Surrogate-model predictions

θ-Al2O3, Na_Al-Mn_i complex; surrogate HSE06; energy gain upon Na_Al(-2) + Mn_i(+1) → Na_Al–Mn_i(-1) 1.63 eV
HfSiO4 [I41/amd], Ga on Hf's site next to interstitial Ni; ML-estimated HSE06 (remark: shallow levels aren't counted); +2/+1 charge-state transition energy above the VBM 1.47 eV
α-quartz SiO2 [P3221], complex of As on the Si site and a Cu interstitial; ML-predicted HSE06 (remark: shallow levels aren't counted); +1/0 thermodynamic level (from VBM) 3.1 eV
monoclinic ZrO2, one Na atom in place of a host Zr atom as a nearest neighbour of an empty Zr lattice site; ML-predicted HSE06; complex binding energy with E_F at the host's own trapped hole's level 0.64 eV
antiferrodistortive SrTiO3, first-neighbour pair formed by the Cd_Sr substitutional defect and a single Cd atom replacing Sr; ML-estimated HSE06 (remark: shallow levels aren't counted); +1/0 thermodynamic level (from VBM) 0.41 eV
c-Si, interstitial Fe next to interstitial Si; ML-predicted HSE06 (remark: shallow levels aren't counted); thermodynamic charge transition level (0/-1) from the valence band 1.1 eV
zinc-blende GaAs, interstitial F adjacent to the Si-on-Ga substitution; ML-predicted HSE06; binding energy (positive if they attract) (Fermi level at the valence band's top) 0.06 eV
wurtzite GaN [P63mc], nearest-neighbour pair of an empty N lattice site and a single Hf atom replacing Ga; ML-predicted HSE06; E_B (neutral) 1.17 eV
zircon, ZrSiO4, aluminum in place of one silicon atom paired with beryllium in place of one silicon atom; ML-predicted HSE06; binding energy (positive if they attract) (between neutral defects) 0.99 eV
C-type Sc2O3, As on O's site next to Zr on Sc's site; estimated HSE06; binding energy (positive if they attract) (As_O(+1) + Zr_Sc(+1) → As_O–Zr_Sc(+2)) -0.01 eV
C, Hf(C) diffusing via V(C) [-2], diamond-cubic; estimated r2SCAN; diffusion barrier 8.87 eV
zinc-blende GaP, Al on Ga's site next to interstitial N; ML-estimated HSE06; binding energy (positive if they attract) (Al_Ga(0) + N_i(-1) → Al_Ga–N_i(-1)) 0.39 eV
bulk 2H-WS2, first-neighbour pair formed by Sn occupying one W site and Sr at a site normally held by W; estimated HSE06; binding energy (positive if they attract) (Sn_W(-1) + Sr_W(0) → Sn_W–Sr_W(-1)) 0.77 eV
β-Si3N4 [P63/m], Ga on Si's site next to Hf on Si's site; estimated HSE06; binding energy at E_F = the valence band's top 0.08 eV
zinc-blende GaSb [F-43m], vacancy of Ga next to interstitial Ni; surrogate HSE06; binding energy (positive if they attract) (v_Ga(-2) + Ni_i(0) → v_Ga–Ni_i(-2)) 0.54 eV
monoclinic HfO2 [P21/c], F interstitial next to a Mn interstitial; ML-predicted HSE06; pair binding energy (F_i(0) + Mn_i(+4) → F_i–Mn_i(+4)) 0.79 eV
molybdenite (MoS2) [P63/mmc], Ta_Mo-Ti_Mo complex; ML-HSE06; association energy for Ta_Mo(-1) + Ti_Mo(-1) → Ta_Mo–Ti_Mo(-2) -0.48 eV
4H-SiC, single Mg atom replacing Si in the first coordination shell of one Ca atom in place of a host C atom; ML-HSE06; binding energy of the complex formed via Ca_C(0) + Mg_Si(-2) → Ca_C–Mg_Si(-2) 1.31 eV
germanium, interstitial O with N at an interstitial site as its nearest neighbour; ML-predicted HSE06; binding energy (positive if they attract) (Fermi level at the valence band's top) 1.35 eV
hexagonal La2O3 [P-3m1], complex of Be on the La site and Sn on the La site; ML-predicted HSE06 (remark: shallow levels aren't counted); transition level above valence band (-2/-4) 4.91 eV
HfZrO4 [Pc], La at a site normally held by Hf directly beside one O atom in an interstitial position, an ordered alloy; ML-estimated HSE06; energy lowering upon pairing, La_Hf(0) + O_i(+2) → La_Hf–O_i(+2) 0.87 eV
BeO [P63mc], interstitial Ti in charge state +2, wurtzite; ML-predicted HSE06; activation energy for migration 1.27 eV
zinc-blende ZnS, Li on Zn's site next to Na on Zn's site; ML-HSE06; equilibrium binding energy at the conduction band's bottom -0.46 eV
zinc-blende CdTe, Hf on interstitial sites in the +2 charge state; ML-predicted r2SCAN; migration enthalpy 1.2 eV
2H-WSe2 [P63/mmc], Al_W-C_W complex; surrogate HSE06; binding energy with the Fermi level at the conduction band's bottom -0.8 eV
zinc-blende ZnSe, interstitial P carrying total charge -1; surrogate HSE06; migration barrier 0.91 eV
wurtzite AlN, Li_i interstitial next to interstitial Na; ML-estimated HSE06; binding energy with pair and constituents neutral 1.53 eV
crystalline InGaZnO4, with Ga and Zn ordered in rows, Sc_In substitution next to yttrium at an indium site; ML-estimated HSE06 (remark: shallow levels aren't counted); transition level above valence band (+1/0) 0.1 eV
orthorhombic Si2N2O, C occupying one N site next to one Zr atom in place of a host Si atom; ML-estimated HSE06; complex binding energy, C_N(0) + Zr_Si(0) → C_N–Zr_Si(0) -0.36 eV
MgO [Fm-3m], nitrogen replacing an oxygen atom paired with a tin atom occupying a magnesium site; ML-HSE06; binding energy (positive if they attract) (between neutral defects) 3.42 eV
BN [F-43m], S_N substitution next to interstitial Li; surrogate HSE06; energy lowering upon pairing, S_N(+1) + Li_i(+1) → S_N–Li_i(+2) -0.92 eV
bixbyite In2O3, nearest-neighbor pair of a vacancy on the O site and W on the In site; ML-predicted HSE06; energy gain upon W_In(+3) + v_O(+2) → W_In–v_O(+5) -1.79 eV